| crystal | symmetry | case | functional | remark | result |
|---|---|---|---|---|---|
| interface between CuAu(101) and HfO<sub>2</sub>(111) (baddeleyite structure) | - | - | ML-r2SCAN+rVV10 | this method failed a lab check | work of separation 0.87 J/m2 |
| Ti | Im-3m | Al as a dilute alloying solute | ML-DFT-r2SCAN | - | solution energy relative to the elemental solute -1.02 eV |
| Cu<sub>10</sub>Co<sub>6</sub>Fe<sub>3</sub>Cr | Pmmm | - | ML-DFT-r2SCAN | - | ω<sub>p</sub> 4.81 eV |
| β-Al<sub>0.75</sub>Ga<sub>1.25</sub>O<sub>3</sub>/β-Al<sub>1.25</sub>Ga<sub>0.75</sub>O<sub>3</sub> heterojunction, pseudomorphic on β-Y<sub>2</sub>O<sub>3</sub>(010) | - | - | an ML model of a dielectric-dependent hybrid+SOC | this method failed a lab check | valence band offset E<sub>v</sub>(β-Al<sub>0.75</sub>Ga<sub>1.25</sub>O<sub>3</sub>) − E<sub>v</sub>(β-Al<sub>1.25</sub>Ga<sub>0.75</sub>O<sub>3</sub>) 0.12 eV |
| interface between Cr(110) and YOF(0001) (rhombohedral oxyfluoride structure) | - | - | ML-r2SCAN+rVV10 | this method failed a lab check | work of separation 0.63 J/m2 |
| In0.5Ga0.5As0.8125P0.1875/InP on InP(001) | - | - | ML-HSE06+SOC | this method failed a lab check | valence band offset E<sub>v</sub>(In<sub>0.5</sub>Ga<sub>0.5</sub>As<sub>0.8125</sub>P<sub>0.1875</sub>) − E<sub>v</sub>(InP) 0.40 eV |
| C14H12F3NO4 | P-1 | (20-3) surface | ML-r2SCAN+rVV10 | - | IP 5.74 eV |
| CeCaTl<sub>2</sub>Te<sub>4</sub> | P2/m | - | ML-r2SCAN+rVV10 | - | effective mass (holes) 0.57 m0 |